# Approximate values from a learned model for materials that may not exist (not simulated directly)

[ML-r²SCAN] orthorhombic Hg2V9Ca3B18 [Fddd]: absorption of a small sphere in water (700 to 1350 nm) = 5.2 μm²/μm³
[ML-r²SCAN] LiCa2Si6Ru [I4mm]: absorption of a small sphere in water (700 to 1350 nm) = 4.8 μm²/μm³
[ML-r2SCAN+rVV10] orthorhombic lead suboxide (Pb2O) [Cmcm]: volume = 23 Å³ per atom
[ML-r2SCAN+rVV10] BaAu2GeH4 [I222], at 300 K: isochoric heat capacity = 1.8 MJ/(m³ K)
[ML-r2SCAN+rVV10] monoclinic Fe4Ba5Se11 [C2]: bulk over shear modulus = 2.3
[ML-r²SCAN] orthorhombic Y2MgO4 [Pnma]: vibrational free energy (298 K) = 34 meV/atom
[ML-r2SCAN+U] monoclinic Pd2Fe2LaSr3O12 [C2/m] (remark: probably metallic, and in good metals electrons carry most of the heat): minimum lattice thermal conductivity = 1.4 W/(m K)
[ML-r²SCAN] tetragonal Pt8V7Al8Nb [P4/mmm]: states at Fermi level = 0.43 per eV per atom
[ML-r2SCAN+rVV10] D022 NbGa3(001) deposited on hexagonal WSe2(0001): interface dipole = 0.2 eV
[ML-r²SCAN] CoCuZnGa [F-43m]: wavelength (dip in reflectance) = 457 nm
[ML-r²SCAN] Ni3Mg2Pd4 [P-3m1]: interband ε2 (1.5 eV) = 25
[ML-r²SCAN] rhombohedral Rh6ZnAlNb4 [R-3m]: absorption of a small sphere in water (700 to 1350 nm) = 3.7 μm²/μm³